Surrogate-model predictions

A nearest-neighbor pair of a sodium atom at an interstitial site and a carbon atom occupying a silicon site in 4H-SiC was studied in ML-HSE06, where its binding energy (positive if they attract) (Fermi level at the valence band's top) equals 0.33 eV. Within surrogate HSE06, the Mn interstitial and one F atom in an interstitial position side by side in monoclinic HfO2 (P21/c) is found to have a binding energy in the neutral charge state of 2.78 eV. Within ML-r2SCAN, vacancy-mediated Te_Ge (V_Ge partner) in the +1 charge state in Ge (Fd-3m) (diamond-cubic) is found to have a diffusion barrier of 1.25 eV. S at an O site paired with Si on the Al site in α-Al2O3 was studied in surrogate HSE06, where its binding energy when E_F lies at mid-gap equals 0.29 eV. The B_Ti-Zr_Ti pair in rutile TiO2 (P42/mnm) was studied in ML-predicted HSE06 (remark: shallow levels aren't counted), where its CBM-referenced depth of ε(0/-1) equals 2.84 eV. Within surrogate r2SCAN, interstitial Zr diffusion in ZnSe (F-43m) (zinc-blende, charge +4) is found to have a long-range migration barrier of 1.65 eV. The C_As-P_Ga pair in zinc-blende GaAs (F-43m) was studied in ML-HSE06, where its association energy for C_As(-1) + P_Ga(+1) → C_As–P_Ga(0) equals 0.46 eV. Cd migration by the vacancy mechanism in Y2O3 (Ia-3) (bixbyite, on Y's site, paired with a vacancy of Y, charge -4) was studied in ML-predicted r2SCAN, where its energy barrier for diffusion (excluding formation) equals 2.35 eV.